Properties predicted by machine learning for materials that may not exist.

1. CsK2CdBr5 (I4/mcm): ML-r²SCAN shifted to the HSE06 gap refractive index perpendicular to the c axis at 589 nm 1.77
2. yttrium nickel gallium sulfide Y3NiGaS7 (P6_3, #173): ML-r²SCAN shifted to the HSE06 gap refractive index perpendicular to the c axis at 589 nm 2.61